Surrogate-model predictions.

When melt-quenched amorphous La<sub>2</sub>O<sub>3</sub>-ZrO<sub>2</sub>-PbO (30.7 mol% La<sub>2</sub>O<sub>3</sub> and 19.6 mol% PbO, balance ZrO<sub>2</sub>) is calculated with ML-r2SCAN+rVV10 (remark: a learned potential made the glass), the density is 6.29 g/cm³.
We ran ML-r2SCAN+rVV10 on melt-quenched amorphous Se<sub>55</sub>Si<sub>31</sub>Sn<sub>14</sub> (remark: a learned potential made the glass) and found that its density is 3.91 g/cm³.
We ran ML-r2SCAN+rVV10 on amorphous Al68Mg32 oxynitride with 42% N (remark: a learned potential made the glass) and found that its density is 2.96 g/cm³.
We ran ML-r2SCAN+rVV10 on melt-quenched amorphous TiO<sub>2</sub>-Ta<sub>2</sub>O<sub>5</sub>-PbO (32.6 mol% PbO and 16.3 mol% Ta<sub>2</sub>O<sub>5</sub>, balance TiO<sub>2</sub>) (remark: a learned potential made the glass) and found that its density is 6.59 g/cm³.
We ran ML-r2SCAN meta-GGA on a-Co<sub>61</sub>Mo<sub>23</sub>Ba<sub>16</sub> (remark: a learned potential made the glass) and found that its density is 7.42 g/cm³.
We ran ML-r2SCAN meta-GGA on a-Fe<sub>38</sub>Co<sub>33</sub>Al<sub>18</sub>Mg<sub>11</sub> (remark: a learned potential made the glass) and found that its density is 6.24 g/cm³.
We ran ML-r2SCAN+rVV10 on amorphous Hf54Mg46 oxide (remark: a learned potential made the glass) and found that its density is 7.26 g/cm³.
We ran ML-r2SCAN+rVV10 on amorphous Al54Si46 oxynitride with 12% N (remark: a learned potential made the glass) and found that its density is 2.79 g/cm³.